Estimates from a network trained on simulations for materials that may not exist (not calculations)

ML-r2SCAN+rVV10 with HSE06 band edges run on P-3m1 Ho2O2Se(01-11) on F-43m AlAs(110) (remark: 4f levels left out) finished: CBO (Ho₂O₂Se − AlAs) = 0.28 eV
ML-r2SCAN+rVV10 with HSE06 band edges run on TaRuSb (110) [F4̄3m]/ZrO₂ (100) [Pca2₁] heterostructure finished: CBO (TaRuSb − ZrO₂) = -0.59 eV
ML-r2SCAN+rVV10 with HSE06 band edges run on XeF₄ (102̄) [P2₁/c]/CdCN₂ (112̄0) [R3̄m] heterostructure finished: CBO (XeF₄ − CdCN₂) = -1.69 eV
ML-r2SCAN+rVV10 with HSE06 band edges run on LiF (100) [Fm3̄m]/Sr₄As₂O (001) [I4/mmm] heterostructure finished: CBO (LiF − Sr₄As₂O) = 4.01 eV